# Machine-learning estimates for possibly hypothetical materials (not simulated directly)

* cesium gallium chloride (CsGaCl₃) (P-1), (111) surface, from the bulk band edges: ML-r²SCAN+rVV10 valence band maximum below the vacuum level 6.5 eV
* Mg₂SeS (P4/mmm): ML-r²SCAN+rVV10 (remark: without LO-TO splitting) highest phonon wavenumber at q = 0 (without LO–TO splitting) 282 cm⁻¹
* interface of InGaAs (In content 56.25%) with Al₀.₁₂₅Ga₀.₈₇₅As₀.₃₇₅Sb₀.₆₂₅, strained to GaAs (001): ML-HSE06 + spin-orbit coupling (remark: this method failed a lab check) VBO (first layer relative to the second layer) -0.5 eV
* cobalt aluminum selenide (CoAl₂Se₄) (P2₁/c): ML-r²SCAN and r²SCAN+rVV10 high-frequency relative permittivity 5.9
* In0.375Ga0.625P0.375Sb0.625/In0.5625Al0.4375P on Ge(110): ML-HSE06 + spin-orbit coupling (remark: this method failed a lab check) CBO (second layer relative to the first layer) 0.3 eV
* KAsSb (C2/m): ML-DFT (r2SCAN) r2SCAN high-frequency relative permittivity 9
* K₃BS₃O₁₂ (011) (Ibca), from the bulk band edges: ML-hybrid DFT (HSE06) valence band maximum below the vacuum level 7.8 eV
* RbCrAg2O3F3 (Cm): ML-hybrid DFT (HSE06) predicted electronic band gap 2.6 eV
* calcium yttrium sulfide (Ca₄Y₃S₈) (C2/m): ML-DFT (r2SCAN) (remark: without LO-TO splitting) highest phonon wavenumber at q = 0 (without LO–TO splitting) 299 cm⁻¹
* Al(001)/Al-terminated Ti₂AlC(0001): ML-r²SCAN+rVV10 (remark: this method failed a lab check) work of separation 2.2 J m-2
* NiAl(110)/ZnTiO₃(10−14): ML-r²SCAN+rVV10 with HSE06 band edges E_c − E_F at the interface 1.2 eV
* a-Si₃₀.₂Ba₄.₃Al₄.₃O₄₁.₇N₁₉.₆: ML-r²SCAN+rVV10 (remark: a learned potential made the glass) per-atom formation energy -2.4 eV/atom
* Cs3K2Np2Nb3Cl30 (C2/c): ML-r²SCAN+rVV10 m_h* 22 m_e
* Ag6Au3In (P21/m): ML-DFT (r2SCAN) predicted electronic band gap 0.0 eV
* titanium iridium platinum nitride (Ti₂₄Ir₃PtN₄) (I4/mmm): ML-DFT-PBEsol modulus of rigidity 68 GPa
* Ca₀.₈Al₀.₂S₁.₁/GaN interface: ML-r²SCAN with hybrid band edges (remark: a learned potential made the glass; this method failed a lab check) conduction band offset (CBO, the insulator minus the semiconductor) 1.4 eV
* amorphous germanium-selenium-sulfur (24 at.% Ge, 63 at.% Se and 13 at.% S): ML-r²SCAN+D3 (remark: a learned potential made the glass) ΔE_form -0.1 eV/atom
* two-layer LiSbO₂: ML-r²SCAN+rVV10 (remark: this method failed a lab check) work of separation 0.28 J m-2
* intermetallic SrPtBi (211) (I4₁md): ML-DFT (r2SCAN) γ_surf 0.7 J m-2
* zinc blende magnesium telluride, N_Te: ML-r²SCAN+rVV10 with HSE06 band edges (remark: further charges may be stable) E(0/-) - E_VBM 0.5 eV
* cesium potassium beryllium antimonide (CsKBe₂Sb₂) (P-3m1): ML-hybrid DFT (HSE06) predicted electronic band gap 1.5 eV
* a-Al₁₃.₁Si₁₁.₄Hf₈.₅Zr₂.₅O₆₄.₅: ML-r²SCAN+rVV10 (remark: a learned potential made the glass) per-atom formation energy -3.3 eV/atom
* MgSrK₂BNF₇ (Cm): ML-rev-vdW-DF2 formation energy -3.0 eV/atom
* amorphous As37Sb27Se36: ML-DFT (r2SCAN) (remark: a learned potential made the glass) static dielectric constant 22
* dipotassium ditungstate (Cmce): ML-DFT (r2SCAN) predicted electronic band gap 4.2 eV
* intermetallic Ti₁₀Al₆Zn₁₀Pd₃ (C2/m): ML-DFT (r2SCAN) predicted electronic band gap 0.0 eV
* lanthanum yttrium sulfide (La₃YS₆) (R-3): ML-DFT (r2SCAN) r2SCAN high-frequency relative permittivity 5.2
* amorphous iron-cobalt-lanthanum-boron alloy (64 at.% Fe, 8 at.% Co, 3 at.% La and 25 at.% B): ML-DFT (r2SCAN) (remark: a learned potential made the glass) per-atom formation energy 0.0 eV/atom
* InZnAsO₄ (Imma): ML-r²SCAN+U (remark: without LO-TO splitting) highest phonon wavenumber at q = 0 (without LO–TO splitting) 670 cm⁻¹
* CdSn₃P₄O₁₄ (P2₁/c): ML-DFT (r2SCAN) predicted electronic band gap 2.7 eV
* Al2ZrO5 (P-1), Al vacancy: ML-r²SCAN with HSE06 band edges (remark: further charges may be stable) E(0/-) - E_VBM 1.4 eV
* Cs₂PtCl₆(110) deposited on SrZn₂P₂(0001): ML-r²SCAN+rVV10 with HSE06 band edges VBO (film relative to the substrate) -2.4 eV